Approximate values: calculated results with some random noise added.

The entry for Ni-vacancy-assisted migration of Ni-site Mn in fluorite-type NiSi₂ (remark: The final single points moved r2SCAN's barrier by +0.35 eV, so it depends on the k-points, or on which electronic state a run finds; In r2SCAN the search met a form with two or more host atoms on other elements' sites, 1.5 eV under the path's top; The r2SCAN search in 96 sites also met a path whose top is at only about 3.0 eV) records the approximate DFT-r2SCAN migration barrier (in all three dimensions) as 4.3 eV.
Modelling P2₁/c ZrO₂(110) grown on P4₂/mnm GeO₂(100) with approximate r²SCAN+rVV10 with HSE06 band edges, one finds that the valence offset (film less substrate) is about 0.96 eV.
For reference, the approximate DFT-HSE06 binding energy (positive if they attract) (between neutral defects) for Ga substituting for Sn complexed with In substituting for Sn in rutile SnO₂ (remark: the host may rearrange around Ga_Sn–In_Sn(0)) is about 0.83 eV.
Using approximate r²SCAN+rVV10 with HSE06 band edges, we find that the hole barrier from the lower sheet into the upper for a GeS/WSi₂N₄ van der Waals heterostructure (remark: this method failed a lab check: barrier for holes) is about 0.16 eV.
Checked the approximate r²SCAN+rVV10 work of separation for P6₃/m Ti₃Se₄(101̄0) grown on P4̄m2 InGaAs₂(100) [zincblende (110)] (remark: this method failed a lab check: work of separation) and got about 0.83 J/m².
The metastable transition level above valence band (+3/+2) that approximate DFT-HSE06 assigns to Ge substituting for Y complexed with N substituting for O in bixbyite Y₂O₃ is 1.35 eV.
As for Pm3̄m BaZrO₃(100) grown on P6₃/mmc InGaO₃(112̄0), the valence offset (film less substrate) with approximate r²SCAN+rVV10 with HSE06 band edges comes out at -0.84 eV.
Note on In(001)/1L Sb₂Te₃: unrelaxed work of separation with approximate r²SCAN+rVV10 is about 0.2 J/m².
Approximate DFT-HSE06 predicts the metastable transition level below conduction band (-3/-4) for Ge substituting for Si complexed with Mg substituting for Si in beta-Si₃N₄ (remark: Ge_Si–Mg_Si(-4) has rearranged away from the named sites; some electrons of Ge_Si–Mg_Si(-4) may be the host's own; Ge_Si–Mg_Si(-4) may not be converged) to be about 2.08 eV.
For Cl substituting for C complexed with F in an interstitial position in 4H-SiC, the binding energy (positive if they attract) (between neutral defects) expected from approximate DFT-HSE06 is about 3.53 eV.
The short answer is that the approximate DFT-r2SCAN lowest energy found relative to the nearest pair (charge +1, 4.0 Å apart) for Al substituting for Sc complexed with F substituting for O in bixbyite Sc₂O₃ is 0.1 eV.
Approximate DFT-HSE06 puts the metastable transition level above valence band (+3/+2) for C on N's site next to Zn on Al's site in wurtzite AlN (P63mc) (remark: C_N–Zn_Al(+3) has rearranged away from the named sites) at 1.3 eV.
